Estimated by a model fitted to DFT

* 4H-SiC [P6_3mc, No. 186], pair made of a scandium dopant on a carbon site and a titanium dopant on a silicon site: ML-estimated DFT-HSE06 (remark: shallow levels aren't counted) ε(-1/0) − Ev 1.82 eV
* monoclinic HfO2 [P2_1/c, No. 14], pair made of a boron dopant on a hafnium site and a calcium dopant on a hafnium site: ML-estimated DFT-HSE06 (remark: shallow levels aren't counted) ε(-1/0) − Ev 0.93 eV
* α-Al2O3 [R-3c], Ag on Al's site next to interstitial Cu: estimated DFT-HSE06 (remark: shallow levels aren't counted) ε(+2/+3) − Ev 0.17 eV